Surrogate-model predictions

Fm-3m La(111) on P63/mmc PtSn(10-10) was studied in estimated r2SCAN+rVV10, where its work of separation equals 2.68 J/m².

Pnma MoGe2(001) on I41/amd YPO4(100) was studied in estimated r2SCAN+rVV10 (remark: this method failed a lab check: work of separation), where its work of separation equals 1.18 J/m².

a film of WN (10-10) (P-6m2) on HgIn (01-12) (R-3m) was studied in estimated r2SCAN+rVV10, where its work of separation equals 0.9 J/m².

Within estimated r2SCAN+rVV10, a film of WSi2 (001) (I4/mmm) on Rh (100) (Fm-3m) is found to have a work of separation of 5.56 J/m².

a film of CuNbO3 (110) (C2/m) on CdTe (100) (F-43m) was studied in estimated r2SCAN+rVV10, where its work of separation equals 0.66 J/m².

a film of Ta3B2 (100) (P4/mbm) on Ti2Se (100) (Pnnm) was studied in estimated r2SCAN+rVV10, where its work of separation equals 3.69 J/m².

Within estimated r2SCAN+rVV10, a film of PtTe (0001) (R-3m) on In (110) (I4/mmm) is found to have a work of separation of 0.73 J/m².

Within estimated r2SCAN+rVV10, a film of Pd (100) (Fm-3m) on ThGe (100) (Fm-3m) is found to have a work of separation of 3.78 J/m².

a film of ThRh3 (110) (Pm-3m) on Na2Se (111) (Fm-3m) was studied in estimated r2SCAN+rVV10 (remark: this method failed a lab check: work of separation), where its work of separation equals 1.21 J/m².

Within estimated r2SCAN+rVV10, Cmcm HfSi2(010) on Pnma Sr2Si(001) (remark: this method failed a lab check: work of separation) is found to have a work of separation of 1.63 J/m².

a film of VN (100) (Fm-3m) on Te2SO7 (010) (Pmn2_1) was studied in estimated r2SCAN+rVV10 (remark: this method failed a lab check: work of separation), where its work of separation equals 0.44 J/m².

Within estimated r2SCAN+rVV10, Pt(001) on TaN-ended TaN(11−21) (ε-TaN structure) (remark: this method has passed no lab check, and failed one on pairs that react) is found to have a work of separation of 4.02 J/m².